Neural-network predictions for materials that may not exist (not calculations).

crystal  space group  system  method  remark  result
TaCoSi  F-43m  -  ML-DFT-r2SCAN  -  shear modulus G 126 GPa
non-crystalline Si0.81Ta0.19O1.447N0.432  -  -  an ML model of a learned potential  -  volumetric mass density 3.49 g/cm3
non-crystalline As28Al47Se10S15  -  -  ML-r²SCAN+rVV10  a learned potential made the glass  volumetric mass density 3.74 g/cm3
non-crystalline Zr0.63Ca0.29Al0.08O1.153N0.344  -  -  ML-r²SCAN+rVV10  a learned potential made the glass  formation energy E_f -3.05 eV per atom
O6Ge2Sn  Immm  -  ML-DFT-r2SCAN  without LO-TO splitting  top zone-centre optical mode 866 cm-1
amorphous Ta53Ge47 oxynitride with 18% N  -  -  an ML model of a learned potential  -  volumetric mass density 5.58 g/cm3
Cs3Sc(SO4)Te  Pmn21  -  ML-DFT-HSE06  -  estimated band gap 4.15 eV
BP(001)–La3In interface  -  -  ML-DFT-r2SCAN  -  γ_int -0.75 J m-2
CoSi2(111)/monolayer BiOCl  -  -  ML-r²SCAN+rVV10  -  unrelaxed W_sep 0.26 J m-2
intermetallic Ti7Mn8Ga  Amm2, No. 38  -  ML-DFT-r2SCAN  -  compression modulus 86 GPa
La2BC  C2/m, No. 12  (20-1) face  ML-DFT-r2SCAN  -  electron work function 2.98 eV
non-crystalline Sb43Si13S44  -  -  ML-DFT-HSE06  a learned potential made the glass  estimated band gap excluding tail states 1.88 eV
C6H7NO2  P-1, No. 2  -  ML-r²SCAN+rVV10  -  effective mass of a hole (m*_h) 6.4 m_e
potassium gadolinium chloride (KGdCl4)  Pbcn, No. 60  -  ML-r²SCAN+rVV10  -  formation energy -2.58 eV per atom
Pmn21 AgCd2GaS4(010) on Pnma SrH2(001)  -  -  ML-r²SCAN+rVV10 with HSE06 band edges  -  valence band offset (AgCd2GaS4 relative to SrH2) 0.64 eV
thallium indium sulfide (Tl4In6S15)  Amm2, No. 38  V_S migration, ion charge: -2, path: the easiest  ML-HSE06 on a learned potential's paths  -  migration energy barrier 0.76 eV
cesium mercury bromide (CsHgBr3)  P63/mmc, No. 194  Br self-interstitial  ML-r²SCAN+rVV10 with HSE06 band edges  further charges may be stable  acceptor level (−1/0) above E_v 1.28 eV
SrZn2As2O8  P21/c, No. 14  Li substituting for Zn  ML-DFT-HSE06  further charges may be stable  acceptor level (−1/0) above E_v 1.02 eV
Ga8SbAs7  Pmn21, No. 31  calculated at 300 K  ML-DFT-r2SCAN  -  k_L (no isotope scattering) 26.8 W/mK
intermetallic TiSn2Mo  F-43m, No. 216  -  ML-DFT-r2SCAN  -  shear modulus G 28.5 GPa
strontium praseodymium copper oxide (SrPr2CuO5)  Immm, No. 71  (010) face, from the bulk band edges  ML-r²SCAN+U  4f levels left out  ionisation energy 5.27 eV
Rb2Cr2SiSe6  P-1  -  ML-DFT-r2SCAN  -  effective mass of a hole (m*_h) 2.65 m_e
Sn(100)/CdF2(110) interface  -  -  ML-r²SCAN+rVV10  this method failed a lab check  interfacial work of separation 0.71 J m-2
potassium platinum gallium oxide (K6PtGa4O10)  P-1, No. 2  (100) face  ML-DFT-r2SCAN  -  ionisation energy 3.10 eV
non-crystalline 76.5ZrO2–11.1Al2O3–8Lu2O3–4.3La2O3 (mol%)  -  -  ML-r²SCAN+rVV10  a learned potential made the glass  Young's modulus of elasticity 131 GPa
tetragonal ThOS(001)/cubic GaAs(100), fit 2  -  -  ML-r²SCAN+rVV10 with HSE06 band edges  -  valence band offset (ThOS relative to GaAs) -2.01 eV
francium scandium bromide (Fr2ScBr5)  P4/mmm, No. 123  -  ML-r²SCAN+rVV10  -  electron effective mass m* 3.4 m_e
zinc gallium fluoride (Zn2GaF7)  P-1, No. 2  -  ML-DFT-r2SCAN  -  formation energy -2.68 eV per atom
fcc aluminum  -  Mo at infinite dilution  ML-DFT-r2SCAN  -  enthalpy of dissolution of the solute from its elemental form -0.88 eV
Y(10-10)/monolayer ZrSe3  -  -  ML-r²SCAN+rVV10 with HSE06 band edges  this method failed a lab check  electron injection barrier 0.10 eV
CdSe0.0625Te0.9375/Zn0.3125Mg0.6875Te on MgS0.3125Te0.6875(001)  -  -  ML-HSE06+SOC  this method failed a lab check  conduction band offset (Zn0.3125Mg0.6875Te relative to CdSe0.0625Te0.9375) 0.90 eV
barium aluminum hydride (Ba2AlH7)  C2/c, No. 15  -  ML-DFT-r2SCAN  -  compression modulus 35.3 GPa